compound & space group & functional & hole effective mass along the c axis [m0] \\
\hline
C25H20Cl4O8S4Ge & I-4 & ML-r2SCAN+rVV10 & 10.6 \\